Estimates for ideal, clean interfaces

Fm-3m Co2FeAl(110) on P63/mmc MgMoN2(10-12) by ML-predicted r2SCAN+rVV10 (remark: this method failed a lab check: work of separation) -> work per unit area to separate the interface into two free surfaces 2.76 J/m²
orthorhombic SrCaSn (100) grown on tetragonal InGaSb<sub>2</sub> (100) [zincblende (110)] by ML-predicted r2SCAN+rVV10 -> work per unit area to separate the interface into two free surfaces 0.99 J/m²
cubic SrPd<sub>2</sub> (100) grown on tetragonal KGa<sub>3</sub> (112) by ML-predicted r2SCAN+rVV10 (remark: this method failed a lab check: work of separation) -> work per unit area to separate the interface into two free surfaces 2 J/m²
cubic ScB<sub>12</sub> (110) grown on hexagonal Ti<sub>5</sub>Si<sub>3</sub> (10-10) by ML-predicted r2SCAN+rVV10 -> work per unit area to separate the interface into two free surfaces 5.35 J/m²
P63/mmc BaAgP(10-10) on Fm-3m CaS(100) by ML-predicted r2SCAN+rVV10 -> work per unit area to separate the interface into two free surfaces 0.54 J/m²
R-3m Bi4Se3(0001) on I4/mcm Cr5B3(112) by ML-predicted r2SCAN+rVV10 -> work per unit area to separate the interface into two free surfaces 2.94 J/m²
P63/mmc Ti2GaN(10-10) on Pm-3m MgPd(100) by ML-predicted r2SCAN+rVV10 -> work per unit area to separate the interface into two free surfaces 2.11 J/m²
tetragonal Mn<sub>2</sub>Au (001) grown on hexagonal PtSn (10-11) by ML-predicted r2SCAN+rVV10 -> work per unit area to separate the interface into two free surfaces 3.13 J/m²